Estimated by a model fitted to DFT

estimated r²SCAN+rVV10 run on InAs(100) (F-43m) with a Hf3Te2(001) (I4/mmm) overlayer (remark: this method failed a lab check: work of separation) finished: interfacial work of separation = 0.33 J/m^2
estimated r²SCAN+rVV10 run on P6/mmm CoSn(0001) on P42/mnm FeGa3(111) (remark: this method failed a lab check: work of separation) finished: interfacial work of separation = 3.07 J/m^2
estimated r²SCAN+rVV10 run on Zn2SnO4(001) (Imma) [spinel (100)] with a CuAlTe2(001) (I-42d) overlayer finished: interfacial work of separation = 0.89 J/m^2
estimated r²SCAN+rVV10 run on HfTe3(001) (P2_1/m) with an ErSb(100) (Fm-3m) overlayer finished: interfacial work of separation = 0.53 J/m^2
estimated r²SCAN+rVV10 run on CoSn(0001) (P6/mmm) with a BaPd(010) (Cmcm) overlayer finished: interfacial work of separation = 1.67 J/m^2
estimated r²SCAN+rVV10 run on P4/mbm YB4(110) on P6/mmm MgB2(0001) finished: interfacial work of separation = 3.74 J/m^2
estimated r²SCAN+rVV10 run on PdCoO2(01-12) (R-3m) with a W(110) (Pm-3n) overlayer finished: interfacial work of separation = 3.57 J/m^2
estimated r²SCAN+rVV10 run on PtF4(010) (Fdd2) with a Ta3AlC2(0001) (P6_3/mmc) overlayer (remark: this method failed a lab check: work of separation) finished: interfacial work of separation = 5.79 J/m^2
estimated r²SCAN+rVV10 run on AgInS2(101) (I-42d) with a CrO2(110) (P4_2/mnm) overlayer (remark: this method failed a lab check: work of separation) finished: interfacial work of separation = 1.15 J/m^2
estimated r²SCAN+rVV10 run on LaOF(101) (P4/nmm) with a HfH2(101) (I4/mmm) overlayer (remark: this method failed a lab check: work of separation) finished: interfacial work of separation = 0.84 J/m^2
estimated r²SCAN+rVV10 run on Cu2GeSe3(010) (Cc) with a TiAl3(001) (I4/mmm) overlayer (remark: this method failed a lab check: work of separation) finished: interfacial work of separation = 2.11 J/m^2
estimated r²SCAN+rVV10 run on CsH(100) (Fm-3m) with a GeO2(10-11) (P3_121) overlayer finished: interfacial work of separation = 0.96 J/m^2